At the ML-r2SCAN+rVV10 level, C26H24Br6O8 in P-1 shows an electron effective mass m* of 7.1 m_e.